Neural-network predictions for materials that may not exist:

ML-r2SCAN with HSE06 band edges run on ScPd2Ga/ZnTe (110) interface (remark: this method failed a lab check) finished: n-SBH = 0.87 eV
ML-r2SCAN with HSE06 band edges run on ScAs/diamond (111) interface (remark: this method failed a lab check) finished: n-SBH = 4.00 eV
ML-r2SCAN with HSE06 band edges run on ZrC on AlGaN2(10-10) (remark: this method failed a lab check) finished: n-SBH = 1.65 eV
ML-r2SCAN with HSE06 band edges run on CrP2/β-Ga2O3 (001) interface (remark: this method failed a lab check) finished: n-SBH = 0.73 eV
ML-r2SCAN with HSE06 band edges run on Mo2C on β-Ga2O3(001) (remark: this method failed a lab check) finished: n-SBH = 0.45 eV
ML-r2SCAN with HSE06 band edges run on Ti2Pd3/AlGaN2 (0001) interface (remark: this method failed a lab check) finished: n-SBH = 1.29 eV
ML-r2SCAN with HSE06 band edges run on Ti2Pd/BAs (001) interface (remark: this method failed a lab check) finished: n-SBH = 0.99 eV
ML-r2SCAN with HSE06 band edges run on ZrSi/AlGaN2 (000-1) interface (remark: this method failed a lab check) finished: n-SBH = 1.39 eV
ML-r2SCAN with HSE06 band edges run on YZn3 on ZnO(10-10) (remark: this method failed a lab check) finished: n-SBH = -0.38 eV
ML-r2SCAN with HSE06 band edges run on NbGa3/α-Ga2O3 (0001) interface (remark: this method failed a lab check) finished: n-SBH = 0.96 eV
ML-r2SCAN with HSE06 band edges run on Rh2Ge/AlGaN2 (0001) interface (remark: this method failed a lab check) finished: n-SBH = 1.89 eV
ML-r2SCAN with HSE06 band edges run on Ti3AlC2/N-terminated diamond (001) interface (remark: this method failed a lab check) finished: n-SBH = 3.57 eV